These calculated values have been blurred a little, so none is exact

1. InGaZnO4 (space group No. 10), (Zn_Ga + N_O) complex, long-range-ordered alloy: approximate HSE06 (remark: the host may rearrange around N_O–Zn_Ga(+2); the host may rearrange around N_O(+3); N_O(+3) may not be converged) binding energy Eb (N_O^{3+} + Zn_Ga^{1-} ⇌ (N_O-Zn_Ga)^{2+}, positive means attraction) 1.61 eV
2. wurtzite GaN (space group P63mc), Mn on Ga's site next to a vacancy of Ga: approximate HSE06 (3-/2-) level relative to the valence band maximum 2.01 eV
3. 2H-AlN, (N_i + Ge_Al) complex: approximate HSE06 binding energy Eb (neutral pair from neutral constituents, positive means attraction) 2.62 eV
4. α-quartz GeO2, (H_i + Y_Ge) complex: approximate HSE06 (remark: Y_Ge can rearrange into a lower defect; the host may rearrange around H_i(-1)) binding energy Eb (Fermi energy at the conduction band edge, positive means attraction) -0.28 eV
5. BN (space group No. 194), Ag interstitial migration, hexagonal, neutral charge state, unpaired electrons: 1: approximate r2SCAN Em in the (0 0 1) plane 0.28 eV
6. monoclinic ZrO2 (space group P21/c), Ga on Zr's site next to Ge on Zr's site: approximate HSE06 binding energy Eb (Ga_Zr^{1-} + Ge_Zr^{2-} ⇌ (Ga_Zr-Ge_Zr)^{3-}, positive means attraction) -0.25 eV